amorphous As60Y24La16 oxide by an ML model of a learned potential -> density 4.53 g cm⁻³
a-Mg0.68Si0.32O1.22N0.06 by an ML model of a learned potential -> density 2.82 g cm⁻³